{"compound": "NiVTe", "space_group": "P-3m1, no. 164", "method": "ML-r2SCAN+rVV10", "spin polarization ratio at the Fermi level [%]": 23}
{"compound": "Hf4Mn3Co", "space_group": "P2/m, no. 10", "method": "ML-DFT (r2SCAN)", "spin polarization ratio at the Fermi level [%]": -17}